# Estimates from a network trained on simulations for materials that may not exist

ML-r²SCAN gives the (110) surface plane of Sc<sub>6</sub>Bi<sub>7</sub>B<sub>4</sub> in I4/mmm a tensile surface stress τ averaged over in-plane directions of 1.23 N/m. ML-r²SCAN predicts that CoZnPd in Pmmn has a light transmittance τ<sub>v</sub> of a 10 nm layer of 24.6 %. ML-r²SCAN predicts that TbAuSn in P6<sub>3</sub>mc has a maximum Drude plasma frequency of 1.63 eV. ML-r²SCAN predicts that BaSrRuPtO<sub>6</sub> in C2/m has a predicted rate of change of the minimum vertical gap with the natural logarithm of volume of -0.03 eV.